Surrogate-model predictions

Q: What does estimated r2SCAN+rVV10 give for the orthorhombic antiperovskite Ba$_{3}$GeO (010)/tetragonal BaWO$_{4}$ (112) interface?
A: The work of separation is 0.9 J/m².

Q: What does estimated r2SCAN+rVV10 give for the cubic YbHg (111)/rhombohedral PdCoO$_{2}$ (0001) interface?
A: The work of separation is 4 J/m².

Q: What does estimated r2SCAN+rVV10 give for the tetragonal CrO$_{2}$ (110)/hexagonal Ru (10$\bar{1}$1) interface?
A: The work of separation is 2.4 J/m².

Q: What does estimated r2SCAN+rVV10 give for a La (001) coating on BeAl$_{2}$O$_{4}$ (101) (remark: this method failed a lab check: a work of adhesion's change between two substrates)?
A: The work of separation is 1.8 J/m².

Q: What does estimated r2SCAN+rVV10 give for the TiSi$_{2}$ (010) (Cmcm)/orthorhombic Sr$_{2}$Si (100) interface (remark: this method failed a lab check: work of separation)?
A: The work of separation is 1.5 J/m².

Task: estimate the estimated r2SCAN+rVV10 result for the cubic Mo$_{3}$Ge (100)/tetragonal Zr$_{3}$Si (100) interface.
Answer: work of separation 4.4 J/m²

Task: estimate the estimated r2SCAN+rVV10 result for Fm-3m Pb(111) on F-43m BAs(111)A (remark: this method failed a lab check: work of separation).
Answer: work of separation 1.3 J/m²

Q: What does estimated r2SCAN+rVV10 give for the cementite-type Cr$_{3}$C (001)/cubic ThN (100) interface?
A: The work of separation is 3 J/m².

Task: estimate the estimated r2SCAN+rVV10 result for the hexagonal Nb$_{3}$Se$_{4}$ (10$\bar{1}$0)/orthorhombic Ag$_{2}$O$_{3}$ (010) interface (remark: this method failed a lab check: work of separation).
Answer: work of separation 3.7 J/m²

Q: What does estimated r2SCAN+rVV10 give for CuZn(110) on CaSnO3(001) (orthorhombic perovskite structure) (remark: this method failed a lab check: a work of adhesion's change between two substrates)?
A: The work of separation is 1.2 J/m².

Q: What does estimated r2SCAN+rVV10 give for the TaN (11$\bar{2}$0) (P$\bar{6}$m2)/cubic SrTl (110) interface?
A: The work of separation is 2.3 J/m².

Q: What does estimated r2SCAN+rVV10 give for the bcc K (110)/monoclinic Bi$_{2}$O$_{3}$ (10$\bar{1}$) interface (remark: this method failed a lab check: work of separation)?
A: The work of separation is 0.9 J/m².

Task: estimate the estimated r2SCAN+rVV10 result for the β-Mo$_{2}$N (001)/hexagonal ZrB$_{2}$ (10$\bar{1}$1) interface.
Answer: work of separation 3.8 J/m²

Task: estimate the estimated r2SCAN+rVV10 result for the hexagonal MnAs (10$\bar{1}$0)/cubic C (111) interface (remark: this method failed a lab check: work of separation).
Answer: work of separation 3 J/m²

Q: What does estimated r2SCAN+rVV10 give for the hexagonal BaAg$_{5}$ (0001)/cubic InP (110) interface (remark: this method failed a lab check: work of separation)?
A: The work of separation is 1.3 J/m².

Q: What does estimated r2SCAN+rVV10 give for the wurtz-kesterite Ag$_{2}$ZnSiS$_{4}$ (010)/rhombohedral NaRhO$_{2}$ (10$\bar{1}$4) interface?
A: The work of separation is 1 J/m².

Task: estimate the estimated r2SCAN+rVV10 result for F-43m TiPtGe(110) on R-3c LaAlO3(10-14).
Answer: work of separation 2 J/m²

Task: estimate the estimated r2SCAN+rVV10 result for the cubic LaSn$_{3}$ (100)/stannite Ag$_{2}$ZnSnS$_{4}$ (001) interface (remark: this method failed a lab check: work of separation).
Answer: work of separation 1.3 J/m²

Task: estimate the estimated r2SCAN+rVV10 result for P63/mmc Tb(0001) on R-3c Cr2O3(0001) (remark: this method failed a lab check: work of separation).
Answer: work of separation 3.4 J/m²

Task: estimate the estimated r2SCAN+rVV10 result for a Hf (0001) coating on MoN (10$\bar{1}$1) (remark: this method has passed no lab check, and failed one on pairs that react).
Answer: work of separation 4.7 J/m²

Task: estimate the estimated r2SCAN+rVV10 result for the chalcopyrite CaGeN$_{2}$ (100)/β-K$_{2}$SO$_{4}$ (001) interface.
Answer: work of separation 0.7 J/m²

Task: estimate the estimated r2SCAN+rVV10 result for the orthorhombic OsP$_{2}$ (001)/TiO$_{2}$ (101) (I4$_{1}$/amd) interface.
Answer: work of separation 1.1 J/m²

Task: estimate the estimated r2SCAN+rVV10 result for the cubic ScS (100)/half-Heusler NbFeSb (100) interface (remark: this method failed a lab check: work of separation).
Answer: work of separation 1.7 J/m²

Task: estimate the estimated r2SCAN+rVV10 result for the orthorhombic Pd$_{7}$Se$_{4}$ (010)/bcc Mo (100) interface.
Answer: work of separation 3.9 J/m²

Task: estimate the estimated r2SCAN+rVV10 result for Fm-3m Ir(110) on P-3m1 Ta2C(0001).
Answer: work of separation 6.8 J/m²

Task: estimate the estimated r2SCAN+rVV10 result for the orthorhombic YGe (111)/rhombohedral Bi (01$\bar{1}$2) interface.
Answer: work of separation 1.1 J/m²

Q: What does estimated r2SCAN+rVV10 give for Pm-3m LuMg(110) on Pm-3m YbPd(111)?
A: The work of separation is 2.8 J/m².

Task: estimate the estimated r2SCAN+rVV10 result for the hexagonal Cd (10$\bar{1}$1)/rhombohedral Zr$_{3}$O (11$\bar{2}$3) interface.
Answer: work of separation 2.7 J/m²

Q: What does estimated r2SCAN+rVV10 give for the hexagonal CdSe (11$\bar{2}$0)/orthorhombic Sc$_{2}$S$_{3}$ (001) interface?
A: The work of separation is 0.4 J/m².

Task: estimate the estimated r2SCAN+rVV10 result for Im-3m Nb(110) on P4132 Ta3Al2C(110).
Answer: work of separation 4 J/m²

Q: What does estimated r2SCAN+rVV10 give for the hexagonal Ru (10$\bar{1}$0)/tetragonal TiAl$_{3}$ (101) interface?
A: The work of separation is 4.9 J/m².

Task: estimate the estimated r2SCAN+rVV10 result for the trigonal Ta$_{2}$C (01$\bar{1}$1)/tetragonal Nb$_{3}$B$_{2}$ (110) interface.
Answer: work of separation 4.3 J/m²